Compound & Symmetry & System & Theory & Remark & Result \\
\hline
VNi2Ga on β-Ga2O3(-201) & - & - & ML-r²SCAN & - & interfacial energy 1.26 J/m² \\
BiB$_3$O$_6$ (BIBO) & P2$_1$/c & N atom occupying an O lattice site (N$_\text{O}$) & ML-r2SCAN with HSE06 band edges & further charges may be stable & transition level ε(1+/0) measured from the VBM 0.97 eV \\
Na on diamond(110) & - & - & ML-r2SCAN with HSE06 band edges & this method failed a lab check & n-type barrier height 3.69 eV \\
In$_4$V$_2$O$_{11}$ & P2$_1$/c & - & ML-r²SCAN & - & shear elastic modulus 42.4 GPa \\
La$_2$MgO$_2$S$_2$ & R$\bar{3}$m & - & ML-r2SCAN+rVV10 & - & E$_f$ -3.00 eV per atom \\
hafnium disilicide/O-terminated diamond(001) stack & - & - & ML-r2SCAN with HSE06 band edges & this method failed a lab check & n-type barrier height 2.96 eV \\
BeZnSi$_2$N$_4$ & I$\bar{4}$ & - & ML-LAK & - & E$_f$ -1.12 eV per atom \\
Cu2MnHfTe4 & I-4 & - & ML-DD-RSH-CAM with spin-orbit coupling & - & predicted band gap 1.74 eV \\
magnesium boron oxynitride glass (Mg$_{0.67}$B$_{0.33}$O$_{0.683}$N$_{0.321}$) & - & - & ML-r²SCAN & a learned potential made the glass & DC dielectric constant 8.8 \\
In0.125Al0.875As0.0625P0.125Sb0.8125/Al0.375Ga0.625Sb on GaSb(001) & - & - & ML-HSE06 + SOC & this method failed a lab check & conduction band offset ΔE$_c$ (positive if lower in In$_{0.125}$Al$_{0.875}$As$_{0.0625}$P$_{0.125}$Sb$_{0.8125}$) -0.02 eV \\
Cs2AuF8 & C2/m & - & ML-r²SCAN & - & predicted band gap 0.85 eV \\
YHf2Be4Ge2N9 & Cc & - & ML-r²SCAN & - & hole effective mass m$_p$* 1.70 mₑ \\
amorphous Y73Ca15Ti12 oxide & - & - & ML-r2SCAN+rVV10 & a learned potential made the glass & elastic modulus (E) 106 GPa \\
Y(CN2)F & Cmcm & - & ML-r²SCAN & - & incompressibility 118 GPa \\
Zr$_{15}$Al$_{24}$Zn$_{16}$Pd$_5$ & Fmm2 & - & ML-r²SCAN & - & ω$_p$ 2.30 eV \\
silicon boron magnesium lithium oxynitride glass (Si$_{0.65}$B$_{0.18}$Mg$_{0.11}$Li$_{0.06}$O$_{1.308}$N$_{0.268}$) & - & - & ML-r2SCAN+rVV10 & a learned potential made the glass & energy of formation ΔE$_f$ -2.51 eV per atom \\
AlInAs$_2$(100) (P$\bar{4}$m2) [zincblende (110)]/niobium pentoxide (100) (C2/c) junction & - & - & ML-r2SCAN+rVV10 with HSE06 band edges & - & valence band offset ΔE$_v$ (positive if lower in Nb$_2$O$_5$) 3.33 eV \\
Nb impurity in HCP Co at T = 750 K & - & - & ML-r²SCAN & - & GB segregation free energy -0.48 eV \\
amorphous Al48Si23Y16Ba13 oxide & - & - & ML-r2SCAN+rVV10 & a learned potential made the glass & gravimetric density 3.64 g/cm3 \\
junction between Ga$_{0.5625}$In$_{0.4375}$P and Ga$_{0.6875}$Al$_{0.3125}$As (substrate: AlAs(001)) & - & - & ML-HSE06 + SOC & this method failed a lab check & valence band offset ΔE$_v$ (positive if lower in Al$_{0.3125}$Ga$_{0.6875}$As) -0.28 eV \\
MgAl$_2$SiAs$_4$ & Pc & 300 K & ML-r²SCAN & - & isotopically pure lattice thermal conductivity 26.8 W m-1 K-1 \\
CsKS & Pnma & Ag atom occupying a S lattice site (Ag$_\text{S}$) & ML-HSE & further charges may be stable & transition level ε(0/1-) measured from the VBM 2.49 eV \\
SrLa$_2$Fe$_3$O$_9$ & Pnma & - & ML-HSE & - & predicted band gap 0.00 eV \\
Lu$_4$Ga$_2$O & I4/mmm & - & ML-r²SCAN & - & Drude plasma frequency calculated with r2SCAN 1.64 eV \\
junction between Ga$_{0.5}$Al$_{0.5}$As and Ga$_{0.6875}$Al$_{0.3125}$P (substrate: GaAs(001)) & - & - & ML-HSE06 + SOC & this method failed a lab check & conduction band offset ΔE$_c$ (positive if lower in Al$_{0.5}$Ga$_{0.5}$As) -0.41 eV \\
BiSe2 & C2/m & Bi on Se's site & ML-HSE & further charges may be stable & transition level ε(0/1-) measured from the VBM 0.56 eV \\
Ba2MnO4 & I41/acd & Ba migration by the vacancy mechanism, charge: 2, path: the easiest & ML-r2SCAN+U on a learned potential's paths & - & migration energy ΔE$_m$ 2.23 eV \\
pentatitanium trisilicide/gallium nitride (0001) stack & - & - & ML-r2SCAN with HSE06 band edges & this method failed a lab check & n-type barrier height 0.25 eV \\
Cs3VSe4 & Pnma & - & ML-HSE & - & predicted band gap 2.36 eV \\
crystalline NbVN$_2$ on top of amorphous hafnium oxide & - & - & ML-r²SCAN & a learned potential made the glass & unrelaxed work of adhesion 2.01 J/m² \\
Th2IrBr2 & R-3m & (0001) surface & ML-r²SCAN & - & work function φ 4.31 eV \\
Al6Ga4O15 & P-31c & - & ML-HSE06, on the structure from r2SCAN+U & - & ε$_{inf}$ 3.12 \\